Estimates, from a fitted model

Table. ML-estimated Debye temperature [kelvin].
La₀.₂Nd₁.₈CdSi₂ 321
Hg2 Pd3 Se2 174
Fe₀.₈₃Co₀.₁₇Sb₂S₄ 242
V₀.₉Ru₁.₁ 405
Cd1 Os1 Te1 (P2₁/c) 204
As1 Bi1 173
Nb₀.₈Co₀.₇₅Fe₀.₂₅Sb 345
Be1 Li1 603
Co1 Se3 Sm1 250
Co6 N1 Ti6 447
Fe4 Si7 Ta4 494
As2 Cd1 O2 Sr2 Zn2 273
Rh1 Si3 Y1 401
P1 Pd1 Sc1 393
Li₅.₂Pt₁.₃Sn₂ 268
Eu1 Yb13 116